Neural-network predictions for real and hypothetical materials (not calculations):

At the ML-r2SCAN with HSE06's shift level, amorphous ZrO₂–Al₂O₃–TiO₂–HfO₂ (84.2 mol% ZrO₂, 5.3 mol% Al₂O₃, 7.4 mol% TiO₂, 3.2 mol% HfO₂) (remark: a learned potential made the glass; this method failed a lab check) shows a predicted Tauc gap energy ET of 4.65 eV. According to ML-r2SCAN with HSE06's shift, amorphous Al₀.₆₈Mg₀.₃₂O₀.₆₇N₀.₄₅ (remark: a learned potential made the glass; this method failed a lab check) has a predicted Tauc gap energy ET of 3.89 eV. At the ML-r2SCAN with HSE06's shift level, amorphous Al₂O₃–HfO₂–La₂O₃ (29.1 mol% Al₂O₃, 50.7 mol% HfO₂, 20.1 mol% La₂O₃) (remark: a learned potential made the glass; this method failed a lab check) shows a predicted Tauc gap energy ET of 5.75 eV. At the ML-r2SCAN with HSE06's shift level, amorphous W₄₂Te₁₉Se₂₇S₁₂ (at.%) (remark: a learned potential made the glass; this method failed a lab check) shows a predicted Tauc gap energy ET of 1.79 eV.